Estimates, from a fitted model

# ML-estimated Vickers hardness [GPa]; ML-estimated linear thermal expansion coefficient [10⁻⁶/K]; ML-estimated polycrystalline shear modulus [gigapascals]
cubic Co0.36Pt0.64 (space group No. 225): 1.9, 12.8, 90
Cu1.94Li0.06ZnSnS4: 3.1, 9.4, 29
CsSbO3: 2.7, 19.0, 23
La2.68Er0.32VO7: 6.3, 8.0, 47
AsCoLi: 4.2, 19.0, 36
cubic Pd8Cu5 (space group No. 217): 2.2, 13.6, 48
Gd2Pb2S7: 2.0, 13.7, 29
Mn2Mg0.15Ir5B2: 7.0, 9.2, 110
cubic Cu1.47Pd0.53 (space group No. 221): 2.7, 14.8, 47
rhombohedral Bi6TeO12 (space group No. 148): 3.9, 13.5, 32
Na2N: 1.6, 34.7, 18
AlPd6: 2.5, 12.0, 53
GdNi4.13B0.87: 6.8, 10.8, 72
SmAgS2: 1.6, 13.4, 27
Si4Y5: 5.5, 11.0, 46
Ta0.3Nb0.7C: 16, 7.4, 210
Mg2Ni5SiB2: 10, 11.8, 79
Ba3Yb2Br2O5: 4.4, 14.0, 32
Gd2Pd: 1.9, 13.7, 20
Ni0.11Co1.89B: 12, 11.4, 110
Al8Ga5: 2.7, 20.5, 29
K6Al5As7: 2.3, 23.0, 14
Nb0.98Ir0.02: 1.3, 7.5, 36
cubic CeAlGe2 (space group No. 225): 3.6, 13.7, 37
Hf3SiC2: 6.3, 7.7, 130
TbInSc2: 2.1, 12.3, 31
EuFeSb2: 2.5, 16.6, 33
Ti0.3Al0.7N: 25, 7.1, 160
SrFe2N2: 6.6, 12.3, 60
Nb2IrC: 10, 6.3, 130
orthorhombic Cu3PTe2S2 (space group No. 35): 3.2, 11.0, 26
Sr3MgTa2O9: 11, 8.7, 90